Machine-learning estimates, not calculations

1. hexagonal lanthanum sesquioxide, complex of a C atom occupying a La lattice site and an Y atom occupying a La lattice site (C_La–Y_La): ML-estimated HSE06 Eb for C_La^3+ + Y_La^0 → (C_La-Y_La)^3+ (energy cost of separating the pair) 0.48 eV
2. 2H-tungsten(IV) selenide, complex of a Mg atom occupying a W lattice site and a N atom occupying a Se lattice site (Mg_W–N_Se): surrogate HSE06 Eb for Mg_W^0 + N_Se^0 → (Mg_W-N_Se)^0 (energy cost of separating the pair) 0.54 eV
3. Si (elemental silicon), complex of a Mn interstitial and a vanadium interstitial: ML-estimated HSE06 Eb for Mn_i^0 + vanadium_i^+ → (Mn_i-vanadium_i)^+ (energy cost of separating the pair) 1.11 eV
4. wurtzite BeO (P63mc), Hf on Be's site next to interstitial Fe: surrogate HSE06 Eb for Hf_Be^2+ + Fe_i^+ → (Hf_Be-Fe_i)^3+ (energy cost of separating the pair) -1.32 eV
5. β-trisilicon tetranitride, complex of an Al atom occupying a Si lattice site and a Nb atom occupying a Si lattice site (Al_Si–Nb_Si): ML-predicted HSE06 Eb for neutral pair from neutral constituents (energy cost of separating the pair) 3.27 eV
6. alpha-quartz silicon(IV) oxide (No. 154), complex of a N atom occupying an O lattice site and a Zn atom occupying a Si lattice site (N_O–Zn_Si): surrogate HSE06 Eb for N_O^0 + Zn_Si^2- → (N_O-Zn_Si)^2- (energy cost of separating the pair) 0.02 eV
7. 4H-carborundum, complex of a Sn atom occupying a Si lattice site and a Zr atom occupying a C lattice site (Sn_Si–Zr_C): ML-predicted HSE06 Eb for Sn_Si^0 + Zr_C^0 → (Sn_Si-Zr_C)^0 (energy cost of separating the pair) 0.01 eV
8. Cu2O (red copper oxide) (No. 224), complex of a Sn atom occupying a Cu lattice site and a H interstitial (Sn_Cu–H_i): surrogate HSE06 Eb for Sn_Cu^+ + H_i^- → (Sn_Cu-H_i)^0 (energy cost of separating the pair) 1.1 eV
9. CuAu-I ordered In0.5Ga0.5As, complex of an I atom occupying an As lattice site and a Ti atom occupying a Ga lattice site (I_As–Ti_Ga), an ordered alloy: estimated HSE06 Eb for neutral pair from neutral constituents (energy cost of separating the pair) -0.19 eV
10. HfO2 (hafnium(IV) oxide) (No. 29), complex of a Fe atom occupying a Hf lattice site and a N atom occupying an O lattice site (Fe_Hf–N_O): surrogate HSE06 Eb for Fe_Hf^2- + N_O^- → (Fe_Hf-N_O)^3- (energy cost of separating the pair) -0.43 eV
11. rutile germanium(IV) oxide (No. 136), complex of a Cu interstitial and a H interstitial (Cu_i–H_i): estimated HSE06 Eb for Cu_i^2+ + H_i^+ → (Cu_i-H_i)^3+ (energy cost of separating the pair) -0.56 eV
12. cubic yttrium sesquioxide (No. 206), complex of a Ga atom occupying an Y lattice site and a Sc atom occupying an Y lattice site (Ga_Y–Sc_Y): ML-HSE06 Eb for neutral pair from neutral constituents (energy cost of separating the pair) 0.18 eV
13. ordered Hf0.5Zr0.5O2 (No. 7), complex of a Be atom occupying a Zr lattice site and a Mn atom occupying a Zr lattice site (Be_Zr–Mn_Zr), an ordered alloy: ML-estimated HSE06 Eb for Fermi level at the host's own trapped hole's level (energy cost of separating the pair) 0.36 eV
14. zinc-blende Si0.5Ge0.5, complex of a Ga atom occupying a Ge lattice site and a Be interstitial (Ga_Ge–Be_i), an ordered alloy: ML-estimated HSE06 Eb for Ga_Ge^- + Be_i^2+ → (Ga_Ge-Be_i)^+ (energy cost of separating the pair) 0.96 eV
15. ZnSe (zinc monoselenide), complex of a Zr atom occupying a Zn lattice site and a H interstitial (Zr_Zn–H_i): ML-estimated HSE06 Eb for Fermi energy at the valence band edge (energy cost of separating the pair) -0.63 eV
16. β-Ga2O3 (C2/m), interstitial C next to interstitial O: estimated HSE06 Eb for Fermi energy at mid-gap (energy cost of separating the pair) 0.84 eV
17. sinoite (disilicon dinitride oxide), complex of a Cl atom occupying a N lattice site and a K atom occupying a Si lattice site (Cl_N–K_Si): ML-predicted HSE06 Eb for Cl_N^2+ + K_Si^0 → (Cl_N-K_Si)^2+ (energy cost of separating the pair) 2.21 eV
18. Ge (germanium), complex of a substitutional Y dopant and a Fe interstitial (Y_Ge–Fe_i): estimated HSE06 Eb for Fermi energy at the conduction band edge (energy cost of separating the pair) 0.32 eV
19. hexagonal boron nitride, complex of a C atom occupying a B lattice site and a Ca atom occupying a B lattice site (C_B–Ca_B): estimated HSE06 Eb for Fermi energy at mid-gap (energy cost of separating the pair) 2.01 eV
20. GaN (gallium mononitride), complex of a Mg atom occupying a Ga lattice site and a missing N atom (Mg_Ga–v_N): ML-HSE06 Eb for Mg_Ga^- + v_N^+ → (Mg_Ga-v_N)^0 (energy cost of separating the pair) 0.95 eV
21. AlN (aluminium nitride), complex of a Sn atom occupying an Al lattice site and a Ti atom occupying an Al lattice site (Sn_Al–Ti_Al): surrogate HSE06 Eb for neutral pair from neutral constituents (energy cost of separating the pair) 0.66 eV
22. alpha-aluminum(III) oxide, complex of a Sc atom occupying an Al lattice site and a Li interstitial (Sc_Al–Li_i): estimated HSE06 Eb for Sc_Al^0 + Li_i^+ → (Sc_Al-Li_i)^+ (energy cost of separating the pair) 0.12 eV
23. bixbyite In2O3 (Ia-3), N on O's site next to interstitial Cr: estimated HSE06 Eb for Fermi energy at mid-gap (energy cost of separating the pair) 0.91 eV
24. GaAs (gallium monoarsenide), complex of a F atom occupying an As lattice site and a Si atom occupying a Ga lattice site (F_As–Si_Ga): estimated HSE06 Eb for F_As^2- + Si_Ga^+ + 2 e⁻ → (F_As-Si_Ga)^3- (energy cost of separating the pair) 1.28 eV
25. HfSiO4 (I41/amd), B on Si's site next to In on Hf's site: estimated HSE06 Eb for Fermi energy at the conduction band edge (energy cost of separating the pair) -0.28 eV
26. InGaZnO4 (indium gallium zinc oxide) (No. 10), complex of a Ge atom occupying an In lattice site and a missing In atom (Ge_In–v_In), an ordered alloy: estimated HSE06 Eb for neutral pair from neutral constituents (energy cost of separating the pair) 2.2 eV
27. zircon (ZrSiO4), complex of a C atom occupying a Zr lattice site and a F interstitial (C_Zr–F_i): ML-predicted HSE06 Eb for C_Zr^+ + F_i^0 → (C_Zr-F_i)^+ (energy cost of separating the pair) 1.8 eV
28. diamond (carbon), complex of a substitutional Cl dopant and a Cl interstitial (Cl_C–Cl_i): ML-HSE06 Eb for Cl_C^+ + Cl_i^0 → (Cl_C-Cl_i)^+ (energy cost of separating the pair) 2.73 eV
29. InP (indium monophosphide), complex of a B atom occupying an In lattice site and a Be atom occupying an In lattice site (B_In–Be_In): surrogate HSE06 Eb for neutral pair from neutral constituents (energy cost of separating the pair) -0.16 eV
30. c-boron monoarsenide, complex of a B antisite on the As site and a Zr atom occupying a B lattice site (B_As–Zr_B): surrogate HSE06 Eb for B_As^- + Zr_B^+ → (B_As-Zr_B)^0 (energy cost of separating the pair) 1.4 eV
31. rutile tin(IV) oxide (No. 136), complex of a Mg atom occupying a Sn lattice site and a Mo atom occupying a Sn lattice site (Mg_Sn–Mo_Sn): estimated HSE06 Eb for Mg_Sn^2- + Mo_Sn^2+ → (Mg_Sn-Mo_Sn)^0 (energy cost of separating the pair) 2.18 eV
32. tetragonal strontium titanium trioxide, complex of an As atom occupying a Sr lattice site and a Na interstitial (As_Sr–Na_i): surrogate HSE06 Eb for As_Sr^3- + Na_i^+ → (As_Sr-Na_i)^2- (energy cost of separating the pair) 0.63 eV